Values estimated by a neural network for real and hypothetical materials (not calculations).

compound & space group & case & method & remark & result \\
\hline
TiIr2O6 & C2/m & - & ML-GGA-PBEsol & - & resistivity at 300 K 57 μΩ cm \\
Ca3InN3 & P21/c & manganese-for-indium substitution & ML-r²SCAN with HSE06 band edges & further charges may be stable & transition level above valence band (0/-1) 1.8 eV \\
P2Te2Se & R-3m & interstitial H & an ML model of the study of a defect (r²SCAN+rVV10, against HSE06's band edges) & further charges may be stable & defect's formation energy in mid-gap, under the growth that favours it 1.3 eV \\
body-centered cubic wolfram & - & dilute solid solution of antimony & ML-r²SCAN & - & heat of solution from its element 2.2 eV \\
BaS6Sc2Zr & C2/m & - & ML-r²SCAN & - & electronic permittivity by r2SCAN 5.9 \\
Ti3Au on a SiGe(001) substrate & - & - & ML-r²SCAN with HSE06 band edges & this method failed a lab check & electron barrier 0.5 eV \\
MnMo2O8Ra & R-3 & - & ML-r²SCAN+U & - & hole mass 10 m_e \\
In7Li3P8 & I-4m2 & - & ML-G0W0 with spin-orbit coupling & - & predicted band gap 1.4 eV \\
BCl2O3RbZn2 & R32 & rubidium-site vacancy, at the chemical potential limit most favorable to the defect & ML-r²SCAN with HSE06 band edges & further charges may be stable & formation energy with Fermi level in mid gap 0.5 eV \\
KO6SbTe & Imma & neutral oxygen-site vacancy, O-rich limit & ML-HSE06 & - & formation energy 2.4 eV \\
AgInS4Zr & Imma & - & ML-r²SCAN+rVV10 & - & predicted band gap 0.8 eV \\
Ba7Sb2AsO2 & I4/mmm & - & ML-r²SCAN+rVV10 & - & bulk modulus 41 GPa \\